To the reader: each result here is what a machine-learned model estimates the named functional would give, not a calculation or measurement. Some random noise has been added.

The estimated r²SCAN segregation energy for one nitrogen atom in an interstitial position where Ti2Ga3 (relaxed from COD 1522704) meets Si (111) (remark: an idealized interface) is -3.0 eV.
Result for the (Br_Ge + S_Ge) complex in germanium, estimated HSE06 level, pair binding energy (neutral defects, energy released on pairing): 2.41 eV.
We consider Fe2P-type Pd2Si (11-21) coated with Pt (001), with a sheet density of 7.5e14 chromium atoms per cm² at the boundary (remark: not checked against measurements), for which the estimated r²SCAN relaxed separation energy per unit area is about 2.7 J/m^2.
Modelling the W (110)/ZrO2 (101) (tetragonal zirconia type) boundary decorated with chlorine impurities at 5.9e14 cm⁻² (remark: not checked against measurements) with estimated r²SCAN, one finds that the work of separation after relaxation is 0.25 J/m^2.
We report the estimated r²SCAN interfacial segregation energy (energy at the preferred interface site, taking the semiconductor interior as zero) for an interstitial titanium atom placed at the Zr2Si-on-Si (111) interface (remark: an idealized interface) as about -2.1 eV.
In the estimated HSE06 description of the defect in silicon (Si) made by adding the nitrogen interstitial to the vacancy-centred Ga3V cluster (remark: all defects neutral), the interstitial-to-cluster binding energy is 3.8 eV.
In this work, the Eb for neutral pair from neutral constituents (positive if bound) for the Li_i-Pt_i complex in Ge at the estimated HSE06 level is about 1.10 eV.
Estimated r²SCAN puts the relaxed film-substrate work of separation for Ta (110) deposited over 1.0e15 atoms/cm² of oxygen on Co2Si-type Ni2Si (100) (remark: not checked against measurements) at 0.60 J/m^2.
We report the estimated r2SCAN+rVV10 relaxed work of separation (cost per unit area of detaching the film, with the impurity on the more favourable face) for Rh (001) bonded to spinel-type MgGa2O4 (001) with zirconium at a coverage of 0.40 ML in between (remark: this method failed a lab check: a work of adhesion's change between two substrates) as 2.2 J/m^2.
The work of separation for the Cu (001)/N-terminated TaN (10-12) (tungsten carbide type) stack with carbon at a dose of 1.4e15 cm^-2 between the layers (remark: not checked against measurements), according to estimated r²SCAN, is 1.6 J/m^2.
Modelling substitutional phosphorus on the Mo site adjacent to a single tellurium atom replacing Se in MoSe2 monolayer with estimated HSE06, one finds that the binding energy (energy released when two neutral defects form a neutral pair) is 0.70 eV.
Checked the estimated HSE06 binding energy (positive if they attract) (between neutral defects) for an oxygen vacancy neighboring a palladium interstitial in monoclinic ZrO2 and got about 2.5 eV.
The predicted E_bind (> 0 is attractive) for neutral pair from neutral constituents for W on Si's site next to interstitial O in diamond cubic Si (Fd-3m), using estimated HSE06, is 0.7 eV.
